# Estimates from a network trained on simulations for materials that may not exist

With ML-r2SCAN+rVV10 with HSE06 band edges, we obtain for a FePd(101) contact to ZrSe2(0001) (remark: this method failed a lab check) a Φ_Bn of 0.1 eV.

With ML-r2SCAN+rVV10 with HSE06 band edges, we obtain for a Pd(111) contact to Al2SbP(100) (P-4m2) [zincblende (110)] (remark: this method failed a lab check) a Φ_Bn of 0.6 eV.

With ML-r2SCAN+rVV10 with HSE06 band edges, we obtain for an Al(100) contact to LaOF(001) (remark: this method failed a lab check) a Φ_Bn of 2.4 eV.

With ML-r2SCAN+rVV10 with HSE06 band edges, we obtain for a SrSn2As2(0001) contact to NaBr(100) (remark: this method failed a lab check) a Φ_Bn of 2.2 eV.